Surrogate-model predictions for real and hypothetical materials

[ML-GW (G₀W₀@r2SCAN)] orthorhombic ordered Sn0.5Ge0.5F2 [P212121]: predicted minimum direct band gap = 6.2 eV
[ML-r2SCAN meta-GGA] monoclinic Zn3Ga2Hf4O14 [C2]: maximum polar LO phonon wavenumber = 737 cm⁻¹
[ML-r2SCAN meta-GGA] monoclinic La2Pd2Sn [C2/c]: Poisson's ratio = 0.35
[ML-r2SCAN meta-GGA] rhombohedral Ca4Zn2Ga [R-3m]: absorptive part of the interband relative permittivity at 2 eV = 8
[ML-r2SCAN shifted to the HSE06 gap+SOC] trigonal B22P3Se4 [P-3m1]: ordinary refractive index at 589 nm = 2.7
[ML-r2SCAN+rVV10] P4/nmm CaHCl(001) on R-3m NaHoS2(10-14): shortest interfacial contact distance = 2.9 Å
[ML-r2SCAN meta-GGA] tetragonal Co2Pt9Zn [P4/mmm]: second-order elastic constant C12 = 202 GPa
[ML-r2SCAN shifted to the HSE06 gap] monoclinic K3Na3H4O [P21]: Δn at 589 nm = 0.011